Machine-learning estimates, not calculations

* 4H-SiC [P63mc], Cl on C's site next to Cl on C's site: ML-hybrid DFT (HSE06) Eb for Fermi energy at mid-gap (positive if bound) -0.99 eV
* zinc-blende ZnSe, substitutional P on the Se site neighboring substitutional N on the Se site (P_Se–N_Se): ML-estimated hybrid DFT (HSE06) Eb for (N_Se–P_Se)× formed from N_Se′ + P_Se• (positive if bound) 0.92 eV
* HfZrO4 [Pc], N on O's site next to Na on Zr's site, an ordered alloy: estimated hybrid DFT (HSE06) Eb for (N_O–Na_Zr)′′ formed from N_O• + Na_Zr′′′ (positive if bound) 1.03 eV
* zinc-blende boron nitride, substitutional Zr on the B site neighboring substitutional Al on the B site (Zr_B–Al_B): surrogate hybrid DFT (HSE06) Eb for (Al_B–Zr_B)× formed from Al_B× + Zr_B× (positive if bound) 0.2 eV
* α-quartz silica, substitutional Zr on the Si site neighboring substitutional Se on the O site (Zr_Si–Se_O): ML-estimated hybrid DFT (HSE06) Eb for (Se_O–Zr_Si)′′ formed from Se_O× + Zr_Si′ + e⁻ (positive if bound) 1.16 eV
* monoclinic zirconia, substitutional Ta on the Zr site neighboring substitutional Ta on the Zr site (Ta_Zr–Ta_Zr): estimated hybrid DFT (HSE06) Eb for neutral pair from neutral constituents (positive if bound) 0.16 eV
* α-alumina [R-3c], Cu interstitial neighboring substitutional Fe on the Al site (Cuᵢ–Fe_Al): ML-hybrid DFT (HSE06) Eb for (Fe_Al–Cuᵢ)• formed from Fe_Al× + Cuᵢ• (positive if bound) 0.54 eV
* beta-gallium oxide, substitutional Sc on the Ga site neighboring substitutional Ni on the Ga site (Sc_Ga–Ni_Ga): surrogate hybrid DFT (HSE06) Eb for (Ni_Ga–Sc_Ga)• formed from Ni_Ga• + Sc_Ga× (positive if bound) 0 eV
* o-hafnium oxide [Pca2₁], substitutional Y on the Hf site neighboring substitutional Re on the Hf site (Y_Hf–Re_Hf): surrogate hybrid DFT (HSE06) Eb for (Re_Hf–Y_Hf)′′′′′ formed from Re_Hf′′′′ + Y_Hf′ (positive if bound) -0.41 eV
* wurtzite gallium nitride [P6₃mc], substitutional Sc on the Ga site neighboring substitutional Br on the N site (Sc_Ga–Br_N): estimated hybrid DFT (HSE06) Eb for neutral pair from neutral constituents (positive if bound) 0.25 eV
* rutile titanium dioxide [P4₂/mnm], vacant O site neighboring substitutional Be on the Ti site (Va_O–Be_Ti): surrogate hybrid DFT (HSE06) Eb for (Be_Ti–Va_O)•• formed from Be_Ti× + Va_O•• (positive if bound) 0.86 eV
* wurtzite aluminum nitride, substitutional Si on the N site neighboring substitutional Si on the Al site (Si_N–Si_Al): surrogate hybrid DFT (HSE06) Eb for neutral pair from neutral constituents (positive if bound) 4.5 eV
* β-silicon nitride [P6₃/m], substitutional Zr on the Si site neighboring substitutional As on the N site (Zr_Si–As_N): ML-hybrid DFT (HSE06) Eb for (As_N–Zr_Si)• formed from As_N• + Zr_Si× (positive if bound) 0.3 eV
* sinoite (disilicon dinitride oxide), substitutional Se on the O site neighboring substitutional C on the O site (Se_O–C_O): ML-estimated hybrid DFT (HSE06) Eb for (C_O–Se_O)• formed from C_O× + Se_O• (positive if bound) 1.19 eV
* diamond cubic Si [Fd-3m], S on Si's site next to interstitial Fe: surrogate hybrid DFT (HSE06) Eb for neutral pair from neutral constituents (positive if bound) 0.96 eV
* bixbyite indium oxide [Ia-3], substitutional Sn on the In site neighboring substitutional S on the O site (Sn_In–S_O): ML-estimated hybrid DFT (HSE06) Eb for (S_O–Sn_In)• formed from S_O× + Sn_In• (positive if bound) -0.02 eV
* cubic yttrium oxide [Ia-3], substitutional W on the Y site neighboring substitutional Ca on the Y site (W_Y–Ca_Y): ML-estimated hybrid DFT (HSE06) Eb for Fermi energy at mid-gap (positive if bound) 0.71 eV
* CuAu-I ordered InGaAs2 [P-4m2], Mg on In's site next to a vacancy of Ga, an ordered alloy: ML-predicted hybrid DFT (HSE06) Eb for (Mg_In–Va_Ga)′′ formed from Mg_In′ + Va_Ga′ (positive if bound) -0.08 eV
* HfSiO4 [I41/amd], Fe on Hf's site next to P on Si's site: ML-predicted hybrid DFT (HSE06) Eb for (Fe_Hf–P_Si)× formed from Fe_Hf′ + P_Si• (positive if bound) 0.49 eV
* 2H-tungsten diselenide, substitutional Re on the W site neighboring substitutional N on the Se site (Re_W–N_Se): ML-predicted hybrid DFT (HSE06) Eb for Fermi energy at the valence band edge (positive if bound) 0.07 eV
* zinc-blende gallium arsenide, substitutional Re on the Ga site neighboring substitutional In on the Ga site (Re_Ga–In_Ga): ML-hybrid DFT (HSE06) Eb for Fermi energy at mid-gap (positive if bound) 0.08 eV
* rhombohedral lanthanum aluminate [R-3c], substitutional N on the O site neighboring substitutional Li on the Al site (N_O–Li_Al): surrogate hybrid DFT (HSE06) Eb for (Li_Al–N_O)• formed from Li_Al′′ + N_O••• (positive if bound) 1.96 eV
* zinc-blende aluminum arsenide, vacant Al site neighboring substitutional Cl on the As site (Va_Al–Cl_As): surrogate hybrid DFT (HSE06) Eb for Fermi energy at mid-gap (positive if bound) 2.81 eV
* zinc-blende GaSb [F-43m], C on Sb's site next to interstitial H: ML-hybrid DFT (HSE06) Eb for (C_Sb–Hᵢ)× formed from C_Sb′ + Hᵢ• (positive if bound) 1.33 eV
* zincite (zinc oxide), F interstitial neighboring substitutional As on the O site (Fᵢ–As_O): ML-estimated hybrid DFT (HSE06) Eb for (As_O–Fᵢ)•• formed from As_O• + Fᵢ• (positive if bound) 2.61 eV